non-crystalline Se24Si14Te62 by ML-r2SCAN with HSE06's shift (remark: a learned potential made the glass; this method failed a lab check) -> predicted Tauc bandgap Eg 0.77 eV
AlRhVHf (F-43m) by ML-DFT (r2SCAN) -> effective mass of electrons 0.95 m_e
MgB2S4 (Imma) by ML-DFT (r2SCAN) -> predicted VBM–CBM gap 1.62 eV
R-3m RbSmS2(0001) on F-43m GaAs(110) by ML-r2SCAN+rVV10 with HSE06 band edges (remark: 4f levels left out) -> valence band offset Ev(film) − Ev(substrate) 0.93 eV